A fitted model's guesses for real and hypothetical materials:

We ran ML-r²SCAN on a crystalline Mo3WN4 electrode on a-Al2O3, with 7 O/nm² at the interface (remark: a learned potential made the glass) and found that its unrelaxed work of separation is 2.80 J m⁻².